Estimated by a model fitted to DFT

[surrogate r²SCAN+rVV10] CuInS2(110) (I-42d) with a HfPdSn(110) (F-43m) overlayer: work of separation W_sep = 1.7 J/m²
[surrogate r²SCAN+rVV10] FeAs2(001) (Pnnm) with a NiAs(10-10) (P6_3/mmc) overlayer (remark: this method failed a lab check: work of separation): work of separation W_sep = 1.7 J/m²